Estimates, from a fitted model

Columns: ML-estimated volume per atom [Å³]; ML-estimated highest phonon frequency [wavenumbers]; ML-estimated bulk modulus K [GPa]; ML-estimated thermal conductivity [W/(m K)]; ML-estimated melting point [K]
tetragonal TeGeAs4Sb2 (I-42m, tetragonal) | 25 230 47 1.14 760
monoclinic Cr2Hf2Se7O28 (C2/c, monoclinic) | 14.1 1000 43 2.55 980
NK7CuC4Se5 | 27 1600 19 0.93 830
Co4HgAl5 | 13.3 410 140 28.8 1500
TmAlCo | 17.5 330 90 12.6 1400
Al8Pb5S17 | 23 510 33 1.16 1300
cubic NaEr2Te3I (F-43m, cubic) | 34 170 29 0.90 1400
Na5Br2O4 | 17.2 590 31 1.73 880